A fitted model's guesses for materials that may not exist (not simulated directly):

When Sc2Mg2Ag (P4/mbm) is calculated with ML-DFT (r2SCAN), the absorptive part of the interband relative permittivity at 0.5 eV is 73.
We ran ML-DFT (r2SCAN) on yttrium tantalum phosphide (YTa₂P) (Cmcm) and found that its absorptive part of the interband relative permittivity at 0.5 eV is 39.
When the Ag-Cd-In compound Ag₂CdIn (P2₁/m) is calculated with ML-DFT (r2SCAN), the absorptive part of the interband relative permittivity at 0.5 eV is 73.
We ran ML-DFT (r2SCAN) on yttrium niobium zinc germanide (Y₂Nb₃ZnGe₄) (P4̄m2) and found that its absorptive part of the interband relative permittivity at 0.5 eV is 44.
We ran ML-DFT (r2SCAN) on Mg2IrGa (P4/mmm) and found that its absorptive part of the interband relative permittivity at 0.5 eV is 48.
We ran ML-r²SCAN+rVV10 on HfNbN4 (P2/m) and found that its absorptive part of the interband relative permittivity at 0.5 eV is 14.
We ran ML-DFT (r2SCAN) on tin indium silicide (Sn₃In₅Si) (C2/c) and found that its absorptive part of the interband relative permittivity at 0.5 eV is 126.
We ran ML-DFT (r2SCAN) on the Ta-Bi-Ga compound Ta₂Bi₃Ga (P6₃/mmc) and found that its absorptive part of the interband relative permittivity at 0.5 eV is 45.
We ran ML-DFT (r2SCAN) on Hf4Mo4Re3Cu (P3m1) and found that its absorptive part of the interband relative permittivity at 0.5 eV is 77.
When zirconium silver phosphide (ZrAg₉P₄) (Pm3̄n) is calculated with ML-DFT (r2SCAN), the absorptive part of the interband relative permittivity at 0.5 eV is 23.
When Nb2CrGa (P63/mmc) is calculated with ML-DFT (r2SCAN), the absorptive part of the interband relative permittivity at 0.5 eV is 54.
When LaMo (P4/nmm) is calculated with ML-DFT (r2SCAN), the absorptive part of the interband relative permittivity at 0.5 eV is 62.
When chromium iron phosphide (CrFe₆P₄) (P6̄m2) is calculated with ML-DFT (r2SCAN), the absorptive part of the interband relative permittivity at 0.5 eV is 56.
When the Ag-Zn-Al compound Ag₂Zn₄Al (C2/m) is calculated with ML-DFT (r2SCAN), the absorptive part of the interband relative permittivity at 0.5 eV is 58.
When the Sr-Mg-Ni compound SrMg₂Ni₉ (R3̄m) is calculated with ML-DFT (r2SCAN), the absorptive part of the interband relative permittivity at 0.5 eV is 89.
We ran ML-r²SCAN+rVV10 on calcium titanium nitride (CaTi₃N) (Pm3̄m) and found that its absorptive part of the interband relative permittivity at 0.5 eV is 29.